Estimates for ideal, clean interfaces

[surrogate r²SCAN+rVV10] Fm-3m BaO (100) covered by Fm-3m KF (100): work per unit area to separate the interface into two free surfaces = 0.74 J/m2
[surrogate r²SCAN+rVV10] P213 CoSi(100) on Cmc21 BaZnF4(010) (remark: this method failed a lab check: work of separation): work per unit area to separate the interface into two free surfaces = 0.47 J/m2
[surrogate r²SCAN+rVV10] P63/mcm Zr5Ge3(10-10) on Pnma Ca3AsN(100) (remark: this method failed a lab check: work of separation): work per unit area to separate the interface into two free surfaces = 1.58 J/m2
[surrogate r²SCAN+rVV10] Cu (001)/Zr-terminated SrZrO3 (101) interface (remark: this method failed a lab check: a work of adhesion's change between two substrates): reversible work per unit area to separate the interface into two free surfaces = 1.32 J/m2
[surrogate r²SCAN+rVV10] R32 Ni3S2 (21-31) covered by P63/mcm Hf5Ge3 (10-11): work per unit area to separate the interface into two free surfaces = 3.28 J/m2
[surrogate r²SCAN+rVV10] P42/mnm RuO2 (110) covered by Pm-3m RuAl (110): work per unit area to separate the interface into two free surfaces = 3.13 J/m2
[surrogate r²SCAN+rVV10] I41md TaP (101) covered by R-3m PtCoO2 (11-20): work per unit area to separate the interface into two free surfaces = 2.78 J/m2
[surrogate r²SCAN+rVV10] Ag (001)/PtSi (111) interface (remark: this method has passed no lab check, and failed one on pairs that react): reversible work per unit area to separate the interface into two free surfaces = 2.1 J/m2
[surrogate r²SCAN+rVV10] P63/mmc Nb2GaC(0001) on P63/mcm Nb5N6(0001): work per unit area to separate the interface into two free surfaces = 2.63 J/m2
[surrogate r²SCAN+rVV10] Fm-3m CaTe (100) covered by P-6m2 NbN (10-10) (remark: this method failed a lab check: work of separation): work per unit area to separate the interface into two free surfaces = 0.51 J/m2
[surrogate r²SCAN+rVV10] CoAl (110)/AlF3 (01−12) interface (remark: this method failed a lab check: a work of adhesion's change between two substrates): reversible work per unit area to separate the interface into two free surfaces = 0.45 J/m2
[surrogate r²SCAN+rVV10] C2/m MgMoO4 (010) covered by I4/mmm Pt2Si (101) (remark: this method failed a lab check: work of separation): work per unit area to separate the interface into two free surfaces = 0.37 J/m2
[surrogate r²SCAN+rVV10] Im-3m Fe (111) covered by Fd-3m HfW2 (111): work per unit area to separate the interface into two free surfaces = 4.68 J/m2
[surrogate r²SCAN+rVV10] Cmcm TiSi2(001) on R-3m PtTe(0001): work per unit area to separate the interface into two free surfaces = 1.01 J/m2
[surrogate r²SCAN+rVV10] I222 Ag2BaSnSe4 (001) covered by Fm-3m Co (110) (remark: this method failed a lab check: work of separation): work per unit area to separate the interface into two free surfaces = 1.96 J/m2
[surrogate r²SCAN+rVV10] Na(110) on ZrSiO4(100) (zircon structure) (remark: this method failed a lab check: a work of adhesion's change between two substrates): reversible work per unit area to separate the interface into two free surfaces = 0.72 J/m2